Estimates for ideal, clean interfaces

Calculations on Pmn21 Cu2HgSiSe4(010) on C2/c GdNbO4(22-1) with estimated r2SCAN+rVV10 yield a W_sep of 0.67 J/m^2.

Calculations on a film of Pa-3 PdSb2(110) on P63/mmc CuS(0001) with estimated r2SCAN+rVV10 yield a W_sep of 1.2 J/m^2.

Calculations on F-43m BP(110) on F-43m BeSe(110) with estimated r2SCAN+rVV10 yield a W_sep of 0.75 J/m^2.

With estimated r2SCAN+rVV10, we obtain for Fm-3m Na2Se(111) on Cmce KO(111) a W_sep of 0.65 J/m^2.

With estimated r2SCAN+rVV10, we obtain for a film of Cmcm BaPd(010) on Pnma NiGe(101) a W_sep of 1.67 J/m^2.

With estimated r2SCAN+rVV10, we obtain for a film of Cmcm ZrSi2(021) on P4/mmm CuAu(001) a W_sep of 3.18 J/m^2.

Calculations on a film of I4/mcm V5Si3(110) on P-4m2 Si3Ge(112) [diamond structure (110)] with estimated r2SCAN+rVV10 (remark: this method failed a lab check: work of separation) yield a W_sep of 3.38 J/m^2.

Calculations on a film of Fm-3m Rb2PtCl6(100) on R-3c Al2O3(01-12) with estimated r2SCAN+rVV10 yield a W_sep of 0.32 J/m^2.

With estimated r2SCAN+rVV10, we obtain for a film of I4/mcm Ta5Si3(110) on P3121 GeO2(10-11) (remark: this method failed a lab check: work of separation) a W_sep of 3.39 J/m^2.

With estimated r2SCAN+rVV10, we obtain for a film of I41/amd YPO4(110) on Pmn21 Cu2ZnSiS4(110) a W_sep of 0.7 J/m^2.

With estimated r2SCAN+rVV10, we obtain for a film of P2/c MgWO4(010) on I4/mmm KrF2(101) a W_sep of 0.39 J/m^2.

With estimated r2SCAN+rVV10, we obtain for a film of Im-3m Nb(110) on P6/mmm ThNi2(0001) a W_sep of 4.51 J/m^2.